{"compound": "InF2", "space_group": "Pbca", "method": "ML-r2SCAN", "electron effective mass m* [m_0]": 0.65}
{"compound": "LiErS2", "space_group": "R-3m", "method": "ML-r2SCAN+rVV10, without spin-orbit coupling, over all directions", "electron effective mass m* [m_0]": 0.48}
{"compound": "V2Ga2Ge14P2Pb", "space_group": "P-1", "method": "ML-r2SCAN+U", "electron effective mass m* [m_0]": 0.56}
{"compound": "Cu2MgTiO4", "space_group": "Pmn21", "method": "ML-r2SCAN+U", "electron effective mass m* [m_0]": 0.96}